# Surrogate-model predictions for possibly hypothetical materials (not first-principles results)

Crystal, Space group, Functional, Remark, Result
a-SiO2 with a largely disordered Be3Pt overlayer, -, ML-r2SCAN, a learned potential made the glass, work per unit area to separate the interface without relaxation 2.12 J/m^2
(103) tetragonal Sc6GaAl2 surface, "P42/mnm, tetragonal", ML-r2SCAN, -, E_vac − EF 3.56 eV